To the reader: each result here is what a machine-learned model estimates the named functional would give, not a calculation or measurement. Some random noise has been added.

In this work, the total association energy (energy released when the vacancy and all dopants come together, all species neutral) for a vacant site bordered by two Se and two S in substitutional positions in Ge at the ML-estimated HSE06 level is 8.2 eV.
At the ML-estimated HSE06 level, the binding energy of the added interstitial for one Na atom in an interstitial position added to a dopant-vacancy complex of composition Mg2V in silicon (remark: all defects neutral) is about 1.84 eV.
When Ru at an interstitial site held at a vacant site bordered by three Sn in substitutional positions in Ge (Fd-3m) (remark: all defects neutral) is treated with ML-estimated HSE06, the interstitial trapping energy is 2.8 eV.
Here the stepwise interstitial binding energy for an extra vanadium atom between lattice sites held at a vacancy with four Al on neighbouring lattice sites in germanium (remark: all defects neutral) is given by ML-estimated HSE06 as 2.44 eV.
In ML-estimated HSE06, the defect binding energy (pair and separate parts all uncharged, positive means bound) associated with a pair of adjacent defects in SiGe (F-43m) comprising Ni occupying one Si site and Cr at a site normally held by Si is 0.75 eV.
According to ML-estimated HSE06, the binding energy (neutral pair relative to its separate neutral parts, positive if bound) for the 1NN complex of the Sc interstitial with the Se_Ge substitutional defect in SiGe (F-43m) equals about 0.8 eV.
ML-estimated HSE06 predicts the total binding energy for a cluster of two N and two Zn substituted next to a vacancy in silicon (remark: all defects neutral) to be about 8.1 eV.
Based on ML-estimated HSE06, the pair binding energy for the nearest-neighbour configuration of a single In atom replacing Ge and Ni substituting for Ge in SiGe, ordered as zinc blende (the real alloy is random) (remark: all defects neutral) is estimated at 0.5 eV.
The value we adopt for the ML-estimated HSE06 defect-pair binding energy (all species neutral, positive for attraction) of the 1NN complex of substitutional Ag on the Si site with the Cu interstitial in Si (Fd-3m) is 1.5 eV.
In the ML-estimated HSE06 description of substitutional Cr on the Ge site next to the Te-on-Ge substitution in Ge, the pair stabilization energy (energy saved by combining two neutral defects into a neutral complex) is 1.8 eV.
